None of the values below was calculated or measured; each is a machine-learned estimate of what the named method would yield. Some random noise has been added.

The entry for an extra Zr atom between lattice sites bound to a cluster of three In substituted next to a vacancy in diamond cubic Si (Fd-3m) (remark: all defects neutral) records the ML-predicted HSE interstitial trapping energy as about 1.6 eV.
For the Os(0001)/TiO₂(100) (rutile type) junction incorporating 7.4 atoms/nm² of F (remark: not checked against measurements), we find the ML-predicted r²SCAN work of separation after relaxation to be about 1.71 J m⁻².
The ML-predicted r²SCAN relaxed work of separation (cost per unit area of detaching the film, with the impurity on the more favourable face) for TiSi₂(001) (C54 type) coated with Na(110), with C at 1.00 monolayer coverage at the boundary (remark: not checked against measurements) is 1.2 J m⁻².
According to ML-predicted r²SCAN, the bulk-to-interface transfer energy (dopant energy at the best interface site minus that in the semiconductor) for the Zn_i defect at the boundary between Si(110) and a film of Mo₃Ga (remark: an idealized interface) equals -1.5 eV.
The ML-predicted r²SCAN value of the interfacial segregation energy (energy at the preferred interface site, taking the semiconductor interior as zero) for the amorphous Al₀.₉Mg₀.₁O₁.₄₅/SiGe(001) heterointerface hosting a single vanadium interstitial (remark: an idealized interface; a learned potential made the glass) is -2.25 eV.
